Estimates, from a fitted model

For each compound: ML-estimated band-gap energy [electron-volts]; ML-estimated formation enthalpy per atom [eV/at.]; ML-estimated incompressibility [GPa]; ML-estimated point of fusion [K]; ML-estimated θ_D [K]
BeSeS$_3$Bi$_2$ | 1.1, -0.55, 37.3, 1059, 198
IrSn$_{0.74}$Se$_{1.26}$ | 0.9, -0.55, 142, 1674, 294
Ca$_4$As$_2$Se | 1.7, -1.6, 47.6, 1811, 311
NaLiIn$_2$Se$_4$ | 2.6, -1.0, 34.9, 1074, 209
NaSn$_{0.85}$Ge$_{0.15}$As | 0.74, -0.35, 32.1, 849, 232
NbO$_{1.9}$Sn$_{0.1}$ (#88) | 0.58, -2.7, 179, 1907, 512
Ca2Si2MnS6O | 3.6, -1.7, 53, 1303, 328
Mg$_{0.34}$Ni$_{0.66}$O (#225) | 3.9, -1.9, 177, 2286, 660
K2V4Zn2O13 | 2.6, -2.3, 38.1, 1026, 334
Li$_5$As(S$_2$Cl)$_2$ (#38) | 3.0, -1.2, 25.6, 799, 297
Zn$_2$CoO$_4$ | 1.4, -1.5, 162, 1352, 449
Mg2CaP2 | 2.1, -1.1, 58, 1801, 470
Tl$_2$MgSe$_{0.8}$Ge$_{0.2}$S$_4$ | 1.8, -0.59, 29.9, 821, 186
CsPPdS$_4$ | 2.0, -0.76, 13.1, 862, 158
TiC2(SN)2 | 2.3, -0.26, 15.6, 621, 250
GaSiAgS$_4$ | 3.4, -0.76, 45.2, 1135, 275